Ca5OS4 in I4 | ML-r2SCAN+rVV10 and r2SCAN | max. piezo charge constant d (shear mode) 3.9 pC/N
film of hexagonal CrSb(10$\bar{1}$1) on rhombohedral Ga$_{2}$O$_{3}$(01$\bar{1}$2) | ML-r2SCAN+rVV10 | minimum interfacial distance 1.92 Å